# Learned estimates of DFT results for real and hypothetical materials (not simulated directly)

Np3S4 (I-43d) | ML-r2SCAN, quasi-harmonic to first order | α<sub>V</sub>/3 at 300 K (r2SCAN) 14 ppm/K
Mg5Au4In (P4/mmm) | ML-r2SCAN, quasi-harmonic to first order | α<sub>V</sub>/3 at 300 K (r2SCAN) 20 ppm/K
hexagonal HfNbB<sub>4</sub> (P6/mmm, hexagonal) | ML-r2SCAN, quasi-harmonic to first order | α<sub>V</sub>/3 at 300 K (r2SCAN) 6 ppm/K
tetragonal CuTh<sub>4</sub>N<sub>4</sub> (I4/mmm, tetragonal) | ML-r2SCAN, quasi-harmonic to first order | α<sub>V</sub>/3 at 300 K (r2SCAN) 7 ppm/K
Ca2Si4Ag3Pd2Rh4 (I4/mmm) | ML-DFT-r2SCAN | average linear thermal expansion coefficient at 300 K 12 ppm/K
C29H4 (P-3m1) | ML-r2SCAN+rVV10, quasi-harmonic to first order | α<sub>V</sub>/3 at 300 K (r2SCAN) 6 ppm/K
Ti2N (P-3m1) | ML-DFT-r2SCAN | average linear thermal expansion coefficient at 300 K 6 ppm/K
trigonal Co<sub>2</sub>AlSi<sub>2</sub> (P3m1, trigonal) | ML-r2SCAN, quasi-harmonic to first order | α<sub>V</sub>/3 at 300 K (r2SCAN) 9 ppm/K
tetragonal Fe<sub>6</sub>IrRh<sub>3</sub> (P4/mmm, tetragonal) | ML-r2SCAN, quasi-harmonic to first order | α<sub>V</sub>/3 at 300 K (r2SCAN) 9 ppm/K
TiZnCoGa (F-43m) | ML-r2SCAN, quasi-harmonic to first order | α<sub>V</sub>/3 at 300 K (r2SCAN) 13 ppm/K
cubic Sc<sub>3</sub>CBi (Pm-3m, cubic) | ML-r2SCAN, quasi-harmonic to first order | α<sub>V</sub>/3 at 300 K (r2SCAN) 10 ppm/K
tetragonal Au<sub>2</sub>CdSiTe<sub>4</sub> (I-42m, tetragonal) | ML-r2SCAN+rVV10 | average linear thermal expansion coefficient at 300 K 7 ppm/K
TmNi4Ge (P4mm) | ML-DFT-r2SCAN | average linear thermal expansion coefficient at 300 K 12 ppm/K
FePd4Se4 (P1) | ML-r2SCAN, quasi-harmonic to first order | α<sub>V</sub>/3 at 300 K (r2SCAN) 12 ppm/K
monoclinic InBiSb<sub>3</sub>Te<sub>7</sub> (P2<sub>1</sub>/m, monoclinic) | ML-r2SCAN+rVV10 | average linear thermal expansion coefficient at 300 K 16 ppm/K
orthorhombic Sc<sub>6</sub>Co<sub>18</sub>Ge<sub>11</sub> (Immm, orthorhombic) | ML-r2SCAN, quasi-harmonic to first order | α<sub>V</sub>/3 at 300 K (r2SCAN) 11 ppm/K